Within an ML model of the study of a defect (r²SCAN+rVV10, against HSE06's band edges, with one trapped carrier's self-interaction removed), the Cl_O defect in HfSnO3 (P2_1/c) (remark: further charges may be stable) is found to have a defect's formation energy in mid-gap, under the growth that favours it of 1.6 eV.